Surrogate-model predictions

{"formula": "Fd-3m YNi2(111) on R-3 ZnGeO3(0001)", "xc": "surrogate r2SCAN+rVV10", "remark": "this method failed a lab check: work of separation", "work of separation [J m⁻²]": 3.28}
{"formula": "film of PdCu₃ (111) (Pm3̄m) on TaNi₃ (010) (Pmmn)", "xc": "surrogate r2SCAN+rVV10", "work of separation [J m⁻²]": 3.94}
{"formula": "film of V₃Si (100) (Pm3̄n) on TmIn₃ (100) (Pm3̄m)", "xc": "surrogate r2SCAN+rVV10", "work of separation [J m⁻²]": 3.25}
{"formula": "Zn (0001)/B-terminated ScB₂ (112̄1) (aluminium diboride type)", "xc": "surrogate r2SCAN+rVV10", "remark": "this method has passed no lab check, and failed one on pairs that react", "work of separation [J m⁻²]": 2.52}
{"formula": "R-3m BaSiF6(10-10) on Fm-3m YN(100)", "xc": "surrogate r2SCAN+rVV10", "work of separation [J m⁻²]": 0.46}
{"formula": "Nb(110) on HfSiO4(100) (zircon structure)", "xc": "surrogate r2SCAN+rVV10", "remark": "this method failed a lab check: a work of adhesion's change between two substrates", "work of separation [J m⁻²]": 1.52}
{"formula": "film of TaN (112̄0) (P6̄m2) on Ni₃Ge (111) (Pm3̄m)", "xc": "surrogate r2SCAN+rVV10", "work of separation [J m⁻²]": 3.78}
{"formula": "film of TiO (201) (C2/m) on BaSnO₃ (100) (Pm3̄m)", "xc": "surrogate r2SCAN+rVV10", "remark": "this method failed a lab check: work of separation", "work of separation [J m⁻²]": 3.19}
{"formula": "Pm-3m NdB6(111) on Cm ScAl3N4(010) [wurtzite (11-20)]", "xc": "surrogate r2SCAN+rVV10", "remark": "this method failed a lab check: work of separation", "work of separation [J m⁻²]": 1.76}
{"formula": "film of TiN (100) (Fm3̄m) on SrBi₂O₄ (100) (C2/m)", "xc": "surrogate r2SCAN+rVV10", "remark": "this method failed a lab check: work of separation", "work of separation [J m⁻²]": 0.68}
{"formula": "P63mc Ru7B3(10-10) on P63mc MgTe(10-10)", "xc": "surrogate r2SCAN+rVV10", "remark": "this method failed a lab check: work of separation", "work of separation [J m⁻²]": 2.05}
{"formula": "film of MoO₂ (100) (P4₂/mnm) on Sr₂Sn (100) (Pnma)", "xc": "surrogate r2SCAN+rVV10", "remark": "this method failed a lab check: work of separation", "work of separation [J m⁻²]": 1.59}
{"formula": "Sb (0001)/Nb₂O₅ (110) (B-type pentoxide type)", "xc": "surrogate r2SCAN+rVV10", "remark": "this method failed a lab check: a work of adhesion's change between two substrates", "work of separation [J m⁻²]": 0.36}
{"formula": "Pnnm CaCl2(010) on Fm-3m SrS(100)", "xc": "surrogate r2SCAN+rVV10", "work of separation [J m⁻²]": 0.56}
{"formula": "P-6m2 WC(10-10) on I-42m Cu2CdGeTe4(110)", "xc": "surrogate r2SCAN+rVV10", "remark": "this method failed a lab check: work of separation", "work of separation [J m⁻²]": 1.38}
{"formula": "Fd-3m YRh2(111) on Pnma LaFeO3(110)", "xc": "surrogate r2SCAN+rVV10", "remark": "this method failed a lab check: work of separation", "work of separation [J m⁻²]": 2.78}
{"formula": "film of Al (111) (Fm3̄m) on LaPb₃ (100) (Pm3̄m)", "xc": "surrogate r2SCAN+rVV10", "work of separation [J m⁻²]": 1.53}
{"formula": "film of MgPd (100) (Pm3̄m) on MnPt (001) (P4/mmm)", "xc": "surrogate r2SCAN+rVV10", "work of separation [J m⁻²]": 3.29}
{"formula": "Pm-3m HoTl(111) on Fm-3m Mg2Sn(111)", "xc": "surrogate r2SCAN+rVV10", "remark": "this method failed a lab check: work of separation", "work of separation [J m⁻²]": 1.4}
{"formula": "film of LiZn (110) (Fd3̄m) on CrO₂ (100) (P4₂/mnm)", "xc": "surrogate r2SCAN+rVV10", "work of separation [J m⁻²]": 2.7}
{"formula": "film of Au (111) (Fm3̄m) on CaSnO₃ (001) (Pnma)", "xc": "surrogate r2SCAN+rVV10", "remark": "this method failed a lab check: work of separation", "work of separation [J m⁻²]": 1}
{"formula": "film of HfH₂ (112) (I4/mmm) on KLaTe₂ (0001) (R3̄m)", "xc": "surrogate r2SCAN+rVV10", "remark": "this method failed a lab check: work of separation", "work of separation [J m⁻²]": 0.49}
{"formula": "P63/mmc Hf(0001) on P-3m1 SrMg2Bi2(0001)", "xc": "surrogate r2SCAN+rVV10", "remark": "this method failed a lab check: work of separation", "work of separation [J m⁻²]": 1.72}
{"formula": "film of NbRu (111) (P4/mmm) on FePt (001) (P4/mmm)", "xc": "surrogate r2SCAN+rVV10", "work of separation [J m⁻²]": 4.62}